A fitted model's guesses for real and hypothetical materials:

crystal, space group, method, remark, result
Na2O(111)/SrTe(100) stack, -, ML-r2SCAN+rVV10, -, minimum distance across the interface d_min 2.47 Å
CeNb2Rh6, P6/mmm, ML-r2SCAN, -, "ε″ (interband, 3 eV) 27.9"
HfMo2O8, P-3m1, ML-r2SCAN, -, electron effective mass in the ab plane 0.71 mₑ
Ca5Ba2As2, Cmce, ML-r2SCAN+rVV10, -, density of states at the Fermi energy 0.420 per eV per atom
K3LaBi2S6, C2/m, ML-r2SCAN + spin-orbit coupling, -, spin-splitting strength α in the conduction band 0.0000 eV Å
SrIn5Cu2Au3, P-3, ML-r2SCAN, -, "ε″ (interband, 1.25 eV) 36.6"
MnGaF7, P21, ML-r2SCAN+U, -, elastic stiffness C13 37 GPa
TiW2Mn4B4, I4/mmm, ML-r2SCAN, -, largest intraband plasma frequency 2.88 eV
Mn2HfO6, P-31m, ML-r2SCANh, -, V/N 9.96 Å^3/atom
BaCrTe2O7, Ama2, ML-r2SCAN, -, absolute value of the hydrostatic piezoelectric modulus d_h 5.12 pC/N
HfGe2(010) on tetragonal BaTiO3(100), -, ML-r2SCAN+rVV10 with HSE06 band edges, this method failed a lab check, p-type barrier height 3.11 eV
Sr4IrAl, C2/c, ML-r2SCAN, -, formation energy E_f calculated with spin–orbit coupling (SOC) -0.19 eV atom⁻¹